Machine-learning estimates, not calculations

m-hafnium dioxide, As–vacancy complex (As(O)–Vac(Hf))
functional: surrogate HSE06
pairing energy (As(O)[5+] + Vac(Hf)[0] ⇌ (As(O)-Vac(Hf))[5+], > 0 is attractive): 6.92 eV

2H-MoS2 [P63/mmc], Nb on Mo's site next to Sn on Mo's site
functional: ML-HSE06
pairing energy (neutral defects, > 0 is attractive): -0.07 eV

4H-carborundum, Li–N complex (Li(i)–N(i))
functional: surrogate HSE06
pairing energy (neutral defects, > 0 is attractive): 3.03 eV

monoclinic zirconium oxide [P21/c], La–Re complex (La(Zr)–Re(Zr))
functional: ML-estimated HSE06
pairing energy (neutral defects, > 0 is attractive): 3.36 eV

alpha-Al2O3 [R-3c], Zn on Al's site next to interstitial vanadium (V, which isn't a vacancy)
functional: surrogate HSE06
pairing energy (neutral defects, > 0 is attractive): 6.1 eV

zinc telluride (ZnTe), He diffusing interstitially, q=+2
functional: ML-predicted r2SCAN
migration barrier: 0.68 eV

cadmium(II) telluride (CdTe), Al–Mg complex (Al(Cd)–Mg(Cd))
functional: surrogate HSE06
pairing energy (neutral defects, > 0 is attractive): 0.06 eV

HfZrO4 [Pc], La on Hf's site next to S on O's site, an ordered alloy
functional: ML-estimated HSE06
remark: shallow levels aren't counted
charge-state transition level (5+/3+) referenced to the VBM: 1.22 eV

beta-Ga2O3 [C2/m], Ba on Ga's site next to Cl on O's site
functional: ML-HSE06
pairing energy (Ba(Ga)[-] + Cl(O)[+] ⇌ (Ba(Ga)-Cl(O))[0], > 0 is attractive): 0.69 eV

elemental silicon (Si), pair made of a substitutional Pd impurity and the vanadium interstitial
functional: ML-HSE06
pairing energy (neutral defects, > 0 is attractive): 1.6 eV